The following values are all machine-learning estimates of the named functional's results, rather than calculations or measurements. Some random noise has been added.

At the ML-r²SCAN+rVV10 level, the interfacial work of separation for a layer of Au(111) on a substrate of C49-type TiSi2(001) with 6.7e14 hydrogen atoms per square centimetre sandwiched between them (remark: this method has passed no lab check, and failed one on pairs that react) is 1.7 J/m^2.
The ML-HSE06 prediction for the binding energy of the complex for neutral defects (energy cost of separating the pair) of the barium–fluorine complex (Ba_Si–F_i) in diamond cubic Si is 1.9 eV.
If you need the binding energy (positive if they attract) (between neutral defects) for a defect pair of a palladium substitutional on silicon and a silver substitutional on silicon in zinc blende SiGe (F-43m, ordered alloy structure), ML-HSE06 gives 0.6 eV.
Our ML-HSE06 estimate of the pairing energy (positive means attraction) for neutral defects for the complex formed by Sc at the Be position and a vacant Be site in bromellite (beryllia) is 6.7 eV.
The ML-HSE06 result for the complex binding energy (neutral pair from neutral constituents, positive if bound) of a vacancy of Ce next to Fe on Ce's site in ceria (CeO2) (Fm-3m) is -0.48 eV.
ML-HSE06 predicts the binding energy of the complex (energy cost of separating the pair) for neutral defects for the $\mathrm{Ta_{Y}}$-$\mathrm{Mo_{i}}$ complex in C-type yttrium sesquioxide to be 0.8 eV.
When the complex formed when an interstitial lithium atom joins the Te4V cluster in Si is treated with ML-HSE06, the sequential binding energy (energy with which the preformed neutral cluster holds one further neutral interstitial) is 0.6 eV.
Result for a chlorine–arsenic defect pair (Cl_O–As_O) in cassiterite (SnO2), ML-HSE06 level, binding energy of the complex (positive means attraction) for neutral pair from neutral constituents: 1.5 eV.
Question: For LiNbO3(11-20) coated with In(101), with 11.0 atoms of boron per square nanometre at the boundary (remark: this method failed a lab check: a work of adhesion's change between two substrates), what is the work of separation (relaxed, with the impurity staying on whichever surface gives the lower energy) in ML-r²SCAN+rVV10? Answer: about 0.8 J/m^2.
